Subject: KAuH$_3$C$_6$F$_5$ ML-estimated average volume per atom
Hi, the value is 13.3 Å³.
Subject: KNa2PrS3O12 ML-estimated average volume per atom
Hi, the value is 13.5 Å³.
Subject: RbPH3NO3 [P21/c] ML-estimated average volume per atom
Hi, the value is 13.0 Å³.
Subject: KHfAgTe$_3$ ML-estimated average volume per atom
Hi, the value is 30 Å³.
Subject: PH6MnC4Cl2F6 ML-estimated average volume per atom
Hi, the value is 13.1 Å³.
Subject: Sr$_2$Ir$_2$O$_7$ ML-estimated average volume per atom
Hi, the value is 12.1 Å³.
Subject: Bi$_2$Fe$_8$O$_{15}$ ML-estimated average volume per atom
Hi, the value is 12.2 Å³.